Neural-network predictions for real and hypothetical materials (not simulated directly)

ML-r2SCAN run on Y2InSbO7 in Imma finished: ionic permittivity = 15.2
ML-r2SCAN and HSE06 run on Ba2KTaO6 in I4/m finished: ionic permittivity = 18.1
ML-r2SCAN run on BaSrCaY3Sc3O12 in P2_1, #4 finished: ionic permittivity = 21.7
ML-r2SCAN run on Ag3Bi3SnS8 in R-3m, #166 finished: ionic permittivity = 51
ML-r2SCAN run on Ba2Sn3Te6O21 in Pmn2_1, #31 finished: ionic permittivity = 12.6
ML-r2SCAN run on CdSi2HgS5 in C2/c, #15 finished: ionic permittivity = 6.6
ML-r2SCAN+U and HSE06 run on Mn4Re6H2O19 in P-3m1, #164 finished: ionic permittivity = 8.4
ML-r2SCAN+U and HSE06 run on FeTa(As2O7)2 in P41 finished: ionic permittivity = 6.6
ML-r2SCAN and HSE06 run on Zn6CoN5 in P63/mcm finished: ionic permittivity = 11.9
ML-r2SCAN run on BeHgS2 in Pmc2_1, #26 finished: ionic permittivity = 7.1
ML-r2SCAN and r2SCAN+rVV10 run on KLaSe2 in R-3m finished: ionic permittivity = 6.6
ML-r2SCAN run on CaBeSi2S6 in P1, #1 finished: ionic permittivity = 5.5